Estimates for ideal, clean interfaces

monoclinic Pt₅Se₄ (001) on top of rhombohedral SrNiF₆ (101̄0) was studied in ML-estimated r2SCAN+rVV10 (remark: this method failed a lab check: work of separation), where its work per unit area to separate the interface into two free surfaces equals 0.54 J m-2.
Pnma Cr3C2(001) on P63/mmc Ta3AlC2(0001) was studied in ML-estimated r2SCAN+rVV10, where its work per unit area to separate the interface into two free surfaces equals 5.39 J m-2.
monoclinic TaAs₂ (201̄) on top of rhombohedral PdCoO₂ (011̄2) was studied in ML-estimated r2SCAN+rVV10, where its work per unit area to separate the interface into two free surfaces equals 1.6 J m-2.
cubic Co₂MnGa (100) on top of cubic MnSe (100) was studied in ML-estimated r2SCAN+rVV10 (remark: this method failed a lab check: work of separation), where its work per unit area to separate the interface into two free surfaces equals 2.02 J m-2.
cubic Pb (100) on top of orthorhombic Zr₃AlN (021) was studied in ML-estimated r2SCAN+rVV10, where its work per unit area to separate the interface into two free surfaces equals 2.17 J m-2.
Within ML-estimated r2SCAN+rVV10, hexagonal TaS₂ (0001) on top of orthorhombic Sr₃Sn₂O₇ (100) (remark: this method failed a lab check: work of separation) is found to have a work per unit area to separate the interface into two free surfaces of 0.57 J m-2.
triclinic Te₃SeO₈ (001) on top of trigonal Er₂O₂Se (0001) was studied in ML-estimated r2SCAN+rVV10, where its work per unit area to separate the interface into two free surfaces equals 0.59 J m-2.
Within ML-estimated r2SCAN+rVV10, Fm-3m LiBr(100) on Pnnm FeP2(101) is found to have a work per unit area to separate the interface into two free surfaces of 0.41 J m-2.
cubic KZnF₃ (110) on top of cubic BaO (100) was studied in ML-estimated r2SCAN+rVV10, where its work per unit area to separate the interface into two free surfaces equals 0.45 J m-2.
Within ML-estimated r2SCAN+rVV10, cubic Nb (110) on top of tetragonal Nb₅Se₄ (100) is found to have a work per unit area to separate the interface into two free surfaces of 1.91 J m-2.
Within ML-estimated r2SCAN+rVV10, cubic Co (110) on top of orthorhombic CaAg (001) is found to have a work per unit area to separate the interface into two free surfaces of 2.33 J m-2.
Within ML-estimated r2SCAN+rVV10, F-43m TiPtSn(110) on Fd-3m Bi2Sn2O7(110) is found to have a work per unit area to separate the interface into two free surfaces of 1.76 J m-2.
Within ML-estimated r2SCAN+rVV10, tetragonal Zr₅Te₄ (100) on top of tetragonal FePt (100) is found to have a work per unit area to separate the interface into two free surfaces of 2.82 J m-2.
Within ML-estimated r2SCAN+rVV10, trigonal PtSe₂ (0001) on top of cubic LiTl (111) is found to have a work per unit area to separate the interface into two free surfaces of 0.98 J m-2.
cubic HfN (100) on top of cubic GdSb (100) was studied in ML-estimated r2SCAN+rVV10, where its work per unit area to separate the interface into two free surfaces equals 1.8 J m-2.
Within ML-estimated r2SCAN+rVV10, HfO₂ (100) (Pca2₁) on top of orthorhombic BiGaO₃ (100) is found to have a work per unit area to separate the interface into two free surfaces of 2.06 J m-2.